| Compound | Symmetry | Case | Functional | Remark | Result |
|---|---|---|---|---|---|
| amorphous Se-Nb-S (18 at.% Nb and 11 at.% S, balance Se) | - | - | ML-r2SCAN with HSE06's shift | a learned potential made the glass; this method failed a lab check | predicted optical band gap (Tauc) 1.40 eV |
| Ga7CoB4Os | P-1 | (001) surface | ML-r2SCAN meta-GGA | - | r²SCAN adsorption energy of O -0.35 eV |
| ordered GaGe₀.₇₅Si₀.₂₅O₂N | P2 | germanium vacancy migration, ion charge: 1, path: the easiest | ML-HSE06 on a learned potential's paths | - | Em 2.14 eV |
| In₂O₉Te₃ | P3m1 | - | ML-r2SCAN+U | - | formation energy -1.38 eV/atom |
| F₆FrRh | R3̄ | (011̄2) facet, from the bulk band edges | ML-HSE06 hybrid DFT | - | ionization energy 9.05 eV |
| strontium zinc oxide | P3₁21 | - | ML-HSEsol | - | high-frequency dielectric constant 3.37 |
| interface of Ga₀.₇₅In₀.₂₅As with In₀.₅Al₀.₅As₀.₈₇₅Sb₀.₁₂₅ on In₀.₅₆₂₅Al₀.₄₃₇₅As(001) | - | - | ML-HSE06 with spin–orbit coupling | this method failed a lab check | valence-band edge of In₀.₂₅Ga₀.₇₅As above that of In₀.₅Al₀.₅As₀.₈₇₅Sb₀.₁₂₅ 0.19 eV |
| amorphous tellurium zirconium zinc hafnium oxide (Te₀.₄₂Zr₀.₃₃Zn₀.₂₁Hf₀.₀₄O₁.₇₉) | - | - | ML-r2SCAN+rVV10 | a learned potential made the glass | ΔE_form -2.20 eV/atom |